ML-r2SCAN meta-GGA predicts that the interface between Cr3Ge and GaP (110) has an interface energy of 1.60 J m⁻².
ML-r2SCAN meta-GGA gives ZrGe on Cd2SeTe(001) an interface energy of 0.14 J m⁻².
ML-r²SCAN, quasi-harmonic to first order gives monoclinic NaSmCoWO6 [P21, #4] a r²SCAN orientation-averaged coefficient of linear thermal expansion at 300 K of 10.8 ppm/K.
ML-r²SCAN+rVV10 with HSE06 band edges gives Er_Y in monoclinic YGeAsS4 [P21/m, #11] (under the most favorable growth conditions for the defect) (remark: further charges may be stable) a formation energy (EF = Eg/2) of 0.08 eV.
ML-r2SCAN meta-GGA predicts that cubic LaMg3 [Fm-3m, #225] has an electrical resistivity at 300 K of 18.7 micro-ohm cm.
ML-r²SCAN+rVV10 with HSE06 band edges gives CuPd (110) on top of HfSiO4 (101) a Schottky barrier height for electrons of 4.14 eV.
ML-r²SCAN+rVV10 gives BL La2I5 (remark: this method failed a lab check) a separation energy per unit area of 0.222 J m⁻².
ML-r²SCAN+U gives orthorhombic PbZnNiO4 [Imma, #74] an electron effective mass m* of 0.265 m_e.